Approximate values from a learned model (not calculations)

Compound	Symmetry	Case	Method	Remark	Result
monoclinic Ag2 Ra2 Te3	P21/c, no. 14	neutral V(Ag), Ag-rich	ML-r2SCAN	-	formation enthalpy 0.55 eV
CuAu(101) on Nb-ended NbB2(0001) (aluminium diboride structure)	-	-	ML-r²SCAN+rVV10	this method failed a lab check	work of separation 4.06 J m-2
Sc2C(0001) (P-3m1) contact on Ga2O3(0001) (R-3c)	-	-	ML-r²SCAN+rVV10 with HSE06 band edges	this method failed a lab check	n-SBH 0.01 eV
rhombohedral Cu3 Na2 P2 Rb1	R-3m, no. 166	(10-14) surface	ML-r2SCAN	-	IP 2.88 eV
hexagonal B2 Hf1	P6/mmm, no. 191	(10-11) surface	ML-RPBE	-	C adsorption energy (RPBE) 1.91 eV
amorphous La83Bi10Fe7 oxide	-	-	ML-r²SCAN+rVV10	a learned potential made the glass	material density 6.41 g/cm3
tetragonal Cd1 Cu1 In1 Se3	I-42d, no. 122	(110) surface	ML-r²SCAN+rVV10	-	IP 5.22 eV
cubic Mg4 Pd5 Sn4	P-43m, no. 215	-	ML-r2SCAN	-	elastic shear modulus 31.3 GPa
Y2PdCu	P4/mmm	-	ML-r2SCAN	-	Drude plasma frequency 5.53 eV
tetragonal F1 O1 Y1	P4/nmm, no. 129	Zr(Y)	ML-HSE06	further charges may be stable	acceptor ionization energy (0/-) 5.83 eV
tetragonal Ba1 Ge2 Ir2	I4/mmm, no. 139	-	ML-PBEsol + spin-orbit coupling	-	room-temperature resistivity 24.2 μΩ-cm
LuPd(100) (Pm-3m) on top of BaSe(100) (Fm-3m), lattice match 2	-	-	ML-r²SCAN+rVV10	this method failed a lab check	work of separation 1.05 J m-2
In0.375Al0.5Ga0.125As0.1875P0.8125–GaAs1−xSbx (x = 0.5625) heterointerface grown on GaAs(001)	-	-	ML-HSE06 + spin-orbit coupling	this method failed a lab check	ΔEv (In0.375Al0.5Ga0.125As0.1875P0.8125 relative to GaAs0.4375Sb0.5625) -1.35 eV
tetragonal Au1 Ba1 Ga1 In2	I4mm, no. 107	-	ML-r2SCAN	-	formation enthalpy -0.61 eV per atom
PbSiS3	C2/m	-	ML-HSE06	-	estimated band-gap energy 2.48 eV
amorphous bismuth niobium oxide (Bi0.74Nb0.26O1.76)	-	-	ML-r²SCAN+rVV10	a learned potential made the glass	material density 7.53 g/cm3
SrTixGe1−xO3 (x = 0.75)–K0.5Na0.5Ta0.5Sb0.5O3 heterointerface grown on LaAl0.75Y0.25O3(001)	-	-	an ML model of a dielectric-dependent hybrid + spin-orbit coupling	this method failed a lab check	ΔEv (SrTi0.75Ge0.25O3 relative to K0.5Na0.5Ta0.5Sb0.5O3) 0.85 eV
GaN	P63mc	C on N's site, in the growth that favours it most	ML-r²SCAN with HSE06 band edges	further charges may be stable	defect formation energy E^f for a mid-gap Fermi level 1.94 eV
cubic Bi1 Hf1 Pd1	F-43m, no. 216	-	ML-r2SCAN	-	elastic shear modulus 20.8 GPa
CuGe12Si16P3	P1	(1-13) surface, from the bulk band edges	ML-HSE06	-	IP 5.03 eV
TiZn2 in contact with ZnS(110)	-	-	ML-r2SCAN	-	interfacial energy per unit area (γ_int) 0.56 J m-2
tetragonal N3 Nb5	I4/mcm, no. 140	-	ML-r2SCAN	-	elastic shear modulus 135 GPa
Fe(110) on a ZnF2(110) (rutile type) substrate	-	-	ML-r²SCAN+rVV10 with HSE06 band edges	-	n-SBH 1.65 eV
Ca6La4Al15Au10	C2/m	-	ML-r2SCAN	-	estimated band-gap energy 0.00 eV
copper containing dissolved beryllium at 700 kelvin	-	-	ML-r2SCAN	-	segregation free energy at grain boundaries (ΔF_seg) -0.40 eV
amorphous Sn49Sb27Zn24 oxide	-	-	ML-r²SCAN+rVV10	a learned potential made the glass	per-atom formation energy -1.67 eV per atom
TiSi2(021) (Cmcm) contact on MgTiO3(0001) (R-3), lattice match 3	-	-	ML-r²SCAN+rVV10 with HSE06 band edges	this method failed a lab check	n-SBH 1.51 eV
amorphous Se-Ge-Sb (12 at.% Ge and 11 at.% Sb, balance Se)	-	-	an ML model of a learned potential	-	mass density ρm 4.39 g/cm3
monoclinic N2 O7 Ti1	P21/m, no. 11	-	ML-HSE06	-	estimated band-gap energy 4.16 eV
triclinic O8 Ti5	P1, no. 1	-	ML-r2SCAN	-	estimated band-gap energy 0.00 eV
1L-TiS3 in contact with Ir(111)	-	-	ML-r²SCAN+rVV10 with HSE06 band edges	this method failed a lab check	n-SBH 0.16 eV
orthorhombic Br2 I4 Sn3	Fddd, no. 70	-	ML-r²SCAN+rVV10	-	formation enthalpy -0.61 eV per atom